We used a machine-learned model to estimate what the named method would give for every value below; these are not calculations or measurements. Some random noise has been added.

Based on ML-estimated r2SCAN, the segregation energy (minimum dopant energy over interface sites minus its energy within the semiconductor) for a substitutional S atom placed at the Ni3Ge-on-Si(111) interface (remark: an idealized interface) is estimated at about -1.9 eV.
We report the ML-estimated r2SCAN best-site segregation energy (interface minus semiconductor interior) for Se substituting for Si at the interface of Si(110) with an overlayer of Ru (remark: an idealized interface) as about -2.6 eV.
As for interstitial Pd placed at the amorphous La0.6Al0.4O1.5-on-Ge(001) interface (remark: an idealized interface; a learned potential made the glass), the best-site segregation energy (interface minus semiconductor interior) with ML-estimated r2SCAN comes out at -0.3 eV.
Next is an interstitial Ni atom at the boundary between Ge(001) and a film of Nb (remark: an idealized interface), where ML-estimated r2SCAN puts the minimum segregation energy (interface minus semiconductor interior, at the most favourable site) at about -1.7 eV.
As for one vanadium atom in an interstitial position placed at the MoN (rock salt)-on-Si(110) interface (remark: an idealized interface), the segregation energy per atom (most stable interface position minus a position inside the semiconductor) with ML-estimated r2SCAN comes out at -1.5 eV.
What does ML-estimated r2SCAN give for the segregation energy per atom (most stable interface position minus a position inside the semiconductor) of the C-on-Si substitution at an interface site in the Rh/Si(001) stack (remark: an idealized interface)? about -0.68 eV.
The ML-estimated r2SCAN value of the segregation energy for the HfSi2 (C49)/Ge(001) heterointerface hosting the vanadium interstitial (remark: an idealized interface) is -3.4 eV.
